Estimated by a model fitted to DFT

According to ML-estimated HSE06, the (Ta$_{Mo}$–Ta$_{Mo}$) defect complex in 2H-MoS$_{2}$ (#194) has an E$_{bind}$ for Ta$_{Mo}^{-}$ + Ta$_{Mo}^{-}$ + h⁺ -> (Ta$_{Mo}$-Ta$_{Mo}$)$^{-}$ (positive if bound) of -0.18 eV.
According to ML-HSE06, In on La's site next to N on O's site in hexagonal La2O3 (P-3m1) has an E$_{bind}$ for In$_{La}^{2-}$ + N$_{O}^{-}$ -> (In$_{La}$-N$_{O}$)$^{3-}$ (positive if bound) of -0.04 eV.
At the ML-HSE06 level, the (V$_{Sc}$–V$_{Sc}$) defect complex in bixbyite Sc$_{2}$O$_{3}$ shows an E$_{bind}$ for V$_{Sc}^{3-}$ + V$_{Sc}^{-}$ -> (V$_{Sc}$-V$_{Sc}$)$^{4-}$ (positive if bound) of 0.35 eV.
According to ML-estimated HSE06, the (Zn$_{i}$–C$_{i}$) defect complex in ZnSe has an E$_{bind}$ for C$_{i}^{0}$ + Zn$_{i}^{2+}$ -> (C$_{i}$-Zn$_{i}$)$^{2+}$ (positive if bound) of 0.76 eV.